A fitted model's guesses for materials that may not exist (not first-principles results).

ML-DFT (r2SCAN) gives NiMg₂(BO₃)₂ (#1) a predicted energy band gap of 2.63 eV.

ML-DFT (r2SCAN) predicts that Y7Fe4W9 (C2/m) has a predicted energy band gap of 0.00 eV.